Within ML-r²SCAN, the (0001) surface of Cr2N in P63/mmc is found to have a work function of 5.37 eV.
The (211) surface plane of cubic Cr3Sn in Pm-3n was studied in ML-r²SCAN, where its work function equals 4.14 eV.